# Learned estimates of DFT results for materials that may not exist (not calculations)

formula; symmetry; case; functional; remark; result
BaAlGaC2; P-3m1, trigonal; (0001) surface, from the bulk band edges; ML-r2SCAN; -; E_vac − E_VBM 1.78 eV
a-Mo17Ge29Te13S41; -; -; ML-r2SCAN with HSE06's shift; "a learned potential made the glass; this method failed a lab check"; predicted Tauc bandgap Eg 1.30 eV
Hg2Sb3Br; C2/c, monoclinic; -; ML-r2SCAN and r2SCAN+rVV10; -; static dielectric constant κ 22.3
ScAl3N4 (010) (Cm) [wurtzite (11-20)]/GaAs (111)A (F-43m) interface, fit 2; -; -; ML-r2SCAN+rVV10; this method failed a lab check; work of interfacial separation 1.40 J/m²
SmTm2Bi4MoBr3O12; P1, triclinic; -; ML-r2SCAN; -; formation energy from the elements -2.26 eV/atom
Zr3Sc2Cu35; P1, triclinic; (011) surface; ML-r2SCAN; -; surface formation energy 1.63 J/m²
Sr3Ga2P4; Pnnm, orthorhombic; P-site vacancy; ML-r2SCAN with HSE06 band edges; further charges may be stable; (0/-) acceptor level above the valence band 1.00 eV
monolayer WS2 on Tl(0001); -; -; ML-r2SCAN+rVV10 with HSE06 band edges; this method failed a lab check; n-type Schottky barrier height 0.28 eV
TaCrGe; P-62m, hexagonal; chromium–tantalum anti-site defect pair, charge: 0; ML-r2SCAN; -; formation energy of a close antisite pair 1.13 eV
Nb4AlC3 (0001) (P6_3/mmc)/Bi2Te2Se (0001) (R-3m); -; -; ML-r2SCAN+rVV10 with HSE06 band edges; this method failed a lab check; n-type Schottky barrier height -0.79 eV
Ti4Al3In6Cu3Au6; P1; -; ML-r2SCAN; -; ωp 2.36 eV
ZnGa4As4S; R3m; interstitial Co, in the growth that favours it most; ML-r2SCAN with HSE06 band edges; further charges may be stable; defect formation energy at mid-gap 2.04 eV